Estimates for ideal, clean interfaces

## Mo5Si3 (110) (I4/mcm) on a Ba2OTe (001) (P4/nmm) substrate
estimated r2SCAN+rVV10 results
remark: this method failed a lab check: work of separation
work of separation: 0.82 J/m²

## Pm-3m YbHg(100) on I4/mcm Mo5Ge3(100)
estimated r2SCAN+rVV10 results
work of separation: 2.55 J/m²

## BaBiO3 (001) (C2/m) on a KPrO2 (0001) (R-3m) substrate
estimated r2SCAN+rVV10 results
work of separation: 1.06 J/m²

## I-4 ZnIn2Se4(001) on I4/mmm Ba3In2O6(001)
estimated r2SCAN+rVV10 results
work of separation: 0.92 J/m²

## LaAlO3 (10−10)/Ta (110) interface
estimated r2SCAN+rVV10 results
remark: this method failed a lab check: a work of adhesion's change between two substrates
work of separation: 1.88 J/m²

## P6422 TaSi2(0001) on R-3 ZnPdF6(0001)
estimated r2SCAN+rVV10 results
remark: this method failed a lab check: work of separation
work of separation: 5.01 J/m²

## Fm-3m Ir(100) on P-3m1 Ta2C(10-10)
estimated r2SCAN+rVV10 results
work of separation: 7.4 J/m²

## P6/mmm YSi2(10-11) on Fm-3m Pt(110)
estimated r2SCAN+rVV10 results
work of separation: 4.56 J/m²

## HoTe (100) (Fm-3m) on a ZrS2 (0001) (P-3m1) substrate
estimated r2SCAN+rVV10 results
remark: this method failed a lab check: work of separation
work of separation: 0.83 J/m²

## Fd-3m Bi2Ir2O7(111) on F-43m CuCl(111)A
estimated r2SCAN+rVV10 results
remark: this method failed a lab check: work of separation
work of separation: 0.89 J/m²

## Ta3B2 (110) (P4/mbm) on a Ni3Ge (111) (Pm-3m) substrate
estimated r2SCAN+rVV10 results
work of separation: 4.54 J/m²

## BaZrO3 (100) (Pm-3m) on a SrTiO3 (100) (Pm-3m) substrate
estimated r2SCAN+rVV10 results
work of separation: 1.71 J/m²